Neural-network predictions

Calculations on tetragonal Na₃AgHgAsF₁₄ (P4mm) with ML-r²SCAN yield a total infrared intensity of 3665 km/mol.
Calculations on rhombohedral SrZn₃Fe₈Sb₈O₂₈ (R32) with ML-r²SCAN yield a total infrared intensity of 28362 km/mol.
Calculations on triclinic GaFeAg₅Ge₃S₁₁ (P1̄) with ML-r²SCAN and PBEsol+U yield a total infrared intensity of 4736 km/mol.
With ML-r²SCAN+rVV10 and r²SCAN, we obtain for KBiTe3Se (Pm-3m) a total infrared intensity of 1895 km/mol.
With ML-r²SCAN, we obtain for monoclinic Ba₂CBi (C2) a total infrared intensity of 1744 km/mol.
Calculations on rhombohedral GeS (R3m) with ML-r²SCAN+rVV10 and r²SCAN yield a total infrared intensity of 1654 km/mol.
With ML-r²SCAN+rVV10 and r²SCAN, we obtain for tetragonal Rb₂KMg₂Cl₇ (I4/mmm) a total infrared intensity of 2136 km/mol.
With ML-r²SCAN, we obtain for orthorhombic ScAsS₃ (Pnma) a total infrared intensity of 2708 km/mol.
With ML-r²SCAN+rVV10 and r²SCAN, we obtain for Sr3Ge5Pt2Se2S6 (Pmn21) a total infrared intensity of 4737 km/mol.
Calculations on monoclinic SrVO₂(AsO₄) (P2₁/c) with ML-r²SCAN yield a total infrared intensity of 6784 km/mol.
With ML-r²SCAN, we obtain for AlGaAg4B2S8 (P-1) a total infrared intensity of 5870 km/mol.
Calculations on triclinic Lu₅Y₁₁S₂₄ (P1) with ML-r²SCAN yield a total infrared intensity of 16992 km/mol.
Calculations on orthorhombic SnAl₂Se₂S₂ (Cccm) with ML-r²SCAN+rVV10 and r²SCAN yield a total infrared intensity of 3520 km/mol.
With ML-r²SCAN, we obtain for cubic Sr₂As₂O₇ (Fd3̄m) a total infrared intensity of 9423 km/mol.
Calculations on hexagonal YMg₃P₃ (P6₃/mmc) with ML-r²SCAN+rVV10 and r²SCAN yield a total infrared intensity of 4696 km/mol.
With ML-r²SCAN, we obtain for triclinic BaGa₂SnS₆ (P1) a total infrared intensity of 2972 km/mol.
With ML-r²SCAN+rVV10 and r²SCAN, we obtain for Ba4Te3Se (Cmmm) a total infrared intensity of 1192 km/mol.
Calculations on SrLa3Ca3CrO12 (R3) with ML-r²SCAN+U and HSE06 yield a total infrared intensity of 19300 km/mol.
With ML-r²SCAN, we obtain for ScWN3 (Cmcm) a total infrared intensity of 11071 km/mol.
With ML-r²SCAN, we obtain for orthorhombic Ba₂LaNbN₄ (Pmn2₁) a total infrared intensity of 9958 km/mol.
With ML-r²SCAN and PBEsol+U, we obtain for trigonal Ac₆MnSn₂S₁₄ (P3) a total infrared intensity of 9592 km/mol.
With ML-r²SCAN and PBEsol+U, we obtain for rhombohedral Y₄Ho₂Fe₆S₁₅ (R3m) a total infrared intensity of 9686 km/mol.
With ML-r²SCAN+U+rVV10 and HSE06, we obtain for triclinic GaSnF₇ (P1̄) a total infrared intensity of 2320 km/mol.
Calculations on monoclinic KLi₅SbP₁₁ (P2/m) with ML-r²SCAN yield a total infrared intensity of 2877 km/mol.